Task: estimate the ML-r²SCAN result for Ca6La2Sn2Au5 (space group P-42m).
Answer: L* (CIELAB colour) 77.8

Task: estimate the ML-r²SCAN result for monoclinic Ca5Ir4 (space group C2/m, No. 12).
Answer: reflectance at a wavelength of 650 nm 42.5 %